Machine-learning estimates, not calculations

| Formula | Case | Theory | Binding energy E_b (neutral pair from neutral constituents, positive = bound) [eV] |
|---|---|---|---|
| low quartz (SiO₂) | Te_O–S_O center | ML-predicted HSE06 | 0.39 |